# ML estimates

crystal & symmetry & case & method & remark & result \\
\hline
CoZr$_6$Si$_2$ & P-62m & neutral Si vacancy (V$_\text{Si}$), Si-rich regime & ML-r2SCAN meta-GGA & - & formation enthalpy 3.58 eV \\
NaAuI$_4$O$_{12}$ & P4/mmm & - & ML-r2SCAN meta-GGA & - & bulk modulus B 29.0 GPa \\
interface between Nb$_4$N$_5$ and SiGe(110) & - & - & ML-r2SCAN meta-GGA & - & interfacial energy 1.63 J/m² \\
BaS$_3$(001)/RbGeI$_3$(100) heterostructure & - & - & ML-r2SCAN+rVV10 with HSE06 band edges & - & valence band step from RbGeI$_3$ to BaS$_3$ -1.79 eV \\
CdK$_4$SF$_4$ & I4/mmm & - & ML-HSE06 hybrid DFT & - & estimated band gap E$_g$ 2.34 eV \\
TlLa4Te3 & I4/mmm & (114) surface & ML-r2SCAN+rVV10 & - & workfunction 3.04 eV \\
OIr$_5$ & P2/m & (001) facet & ML-r2SCAN+rVV10 & - & surface energy per unit area 0.90 J/m² \\
monolayer GaS on TiN(100) & - & - & ML-r2SCAN+rVV10 & - & rigid work of separation 0.70 J/m² \\
SnBa$_2$RbSe$_4$Cl & I4/mcm & 300 K & ML-r2SCAN+rVV10 & - & isotopically pure κ$_{ph}$ 0.78 W/m·K \\
BaNb$_2$P$_4$O$_{14}$ & P-1 & (001) facet, from the bulk band edges & ML-r2SCAN+U & - & ionisation energy 5.46 eV \\
spinel Rh$_2$CuSe$_4$ & - & - & ML-r2SCAN meta-GGA & - & intrinsic resistivity at 300 K 201 μΩ cm \\
amorphous silicon aluminum barium oxynitride (Si$_{0.62}$Al$_{0.22}$Ba$_{0.16}$O$_{0.301}$N$_{0.953}$) & - & - & ML-r2SCAN+rVV10 & a learned potential made the glass & E 145 GPa \\
ML MoTe$_2$/Mo(111) interface & - & - & ML-r2SCAN+rVV10 & - & rigid work of separation 1.66 J/m² \\
Sr$_3$P$_4$(110)/NiBr$_2$(0001) heterostructure & - & - & ML-r2SCAN+rVV10 with HSE06 band edges & - & valence band step from NiBr$_2$ to Sr$_3$P$_4$ 1.76 eV \\
film of Zr(10-11) on AlF$_3$(10-14) & - & - & ML-r2SCAN+rVV10 with HSE06 band edges & this method failed a lab check & electron injection barrier 2.94 eV \\
ML BiOBr/TiC(100) interface & - & - & ML-r2SCAN+rVV10 & - & rigid work of separation 0.33 J/m² \\
HfNiO$_3$ & R-3 & (21-31) facet & ML-r2SCAN meta-GGA & - & ionisation energy 5.89 eV \\
Ti$_2$Sc$_4$DyLa$_5$Si$_2$ & I-4m2 & - & ML-r2SCAN meta-GGA & - & ΔH$_f$ -0.20 eV/atom \\
amorphous Sn21Se53S26 & - & - & ML-r2SCAN+rVV10 & a learned potential made the glass & E 16.2 GPa \\
W$_5$CrY$_{36}$O$_{72}$ & P-1 & - & ML-r2SCAN meta-GGA & - & ΔH$_f$ -3.58 eV/atom \\
amorphous SiO$_2$/HfO$_2$ stack with an oxide layer whose cations are 75% bismuth and 25% gadolinium & - & - & ML-r2SCAN meta-GGA & a learned potential made the glass; this method failed a lab check; the HfO2 is largely crystalline & ΔVt -0.667 V \\
GeAs$_4$Te$_7$ & P-3m1 & single As ↔ Ge site swap, charge: 0 & ML-r2SCAN+rVV10 & - & E$_f$ (close antisite pair) 0.03 eV \\
Ca2CeZrN4 & P4mm & - & ML-r2SCAN meta-GGA & - & effective mass of electrons 6.0 m₀ \\
Na2Ti4O9 & P-3c1 & - & ML-r2SCAN meta-GGA & - & r2SCAN-calculated ε$_{inf}$ 4.65 \\
Rh$_2$NiSe$_4$ & Fd-3m & single Ni ↔ Rh site swap, charge: 0 & ML-r2SCAN meta-GGA & - & E$_f$ (close antisite pair) 0.69 eV \\
Ti$_3$C$_2$S & P6$_3$/mmc & - & ML-r2SCAN meta-GGA & - & rigidity modulus 157 GPa \\
Dy2MoO6 & C2/c & - & ML-r2SCAN meta-GGA & - & hole effective mass 2.29 m₀ \\
Ga$_{0.875}$In$_{0.125}$Sb/Ga$_{0.5}$Al$_{0.5}$Sb heterojunction, (001) orientation, at the in-plane lattice constant of CdTe & - & - & ML-HSE06 with spin–orbit coupling & this method failed a lab check & valence band step from Al$_{0.5}$Ga$_{0.5}$Sb to In$_{0.125}$Ga$_{0.875}$Sb 0.22 eV \\
Nb$_2$Ti$_9$Ge$_3$Te$_2$ & Immm & - & ML-r2SCAN meta-GGA & - & free-carrier plasma frequency 2.05 eV \\
film of bcc W(100) on CuInO$_2$(01-12) & - & - & ML-r2SCAN+rVV10 with HSE06 band edges & this method failed a lab check & electron injection barrier 0.27 eV \\
monolayer WSi2N4 on Sc(10-10) & - & - & ML-r2SCAN+rVV10 & - & rigid work of separation 0.42 J/m² \\
In0.0625Ga0.9375N/GaN on GaN(0001) & - & - & ML-HSE06 with spin–orbit coupling & this method failed a lab check & conduction band step from In$_{0.0625}$Ga$_{0.9375}$N to GaN 0.17 eV \\